Within ML-r2SCAN+rVV10, Pm-3m RuAl(100) on I4/mmm Ba4As2O(001) (remark: this method failed a lab check) is found to have a work per unit area to separate the interface into two free surfaces of 2.08 J/m^2.